Note: every value here is a machine-learned estimate of the named method's result; none was calculated or measured. Some random noise has been added.

The binding energy (separated minus paired, all defects neutral) for one Se atom in place of a host Ge atom as a nearest neighbour of one Fe atom in an interstitial position in SiGe (F-43m), according to surrogate HSE06, is about 0.97 eV.
For a system consisting of a complex of the Br_Si substitutional defect and substitutional La at nearest-neighbour separation in silicon, the surrogate HSE06 binding energy (drop in energy from two distant neutral defects to one neutral pair) is about 3.7 eV.
[surrogate HSE06] The pairing energy (isolated neutral defects minus neutral pair, positive if bound) for La at a site normally held by Si next to Br substituting for Ge in SiGe, ordered as zinc blende (the real alloy is random) is 3.7 eV.
For reference, the surrogate HSE06 pair binding energy (neutral charge states, negative if unbound) for the nearest-neighbour configuration of a single W atom replacing Ge and the Mn_Ge substitutional defect in SiGe, ordered as zinc blende (the real alloy is random) is 0.5 eV.
Result for Na on the Ge sublattice next to the Y-on-Ge substitution in germanium, surrogate HSE06 level, binding energy (drop in energy from two distant neutral defects to one neutral pair): 3.1 eV.
The surrogate HSE06 functional places the neutral-state binding energy for the Nb interstitial in the first coordination shell of Te substituting for Ge in germanium at about 0.6 eV.
With surrogate HSE06, the interstitial binding energy (relative to the existing neutral cluster and a distant neutral interstitial, positive if bound) for Ge containing an interstitial F atom attached to a dopant-vacancy complex of composition CV is 2.11 eV.
What does surrogate HSE06 give for the defect binding energy (pair and separate parts all uncharged, positive means bound) of the Mg_Ge substitutional defect and an extra Pt atom between lattice sites in adjacent positions in the SiGe, ordered as zinc blende (the real alloy is random) lattice? about 3.8 eV.
[surrogate HSE06] The binding energy (energy released when two neutral defects form a neutral pair) for an interstitial Nb atom and As substituting for Ge in adjacent positions in the germanium lattice is 1.1 eV.
